monoclinic ScFeF5 (C2/c, no. 15), (31-1) slab by ML-r²SCAN+U -> valence band maximum below the vacuum level 5.43 eV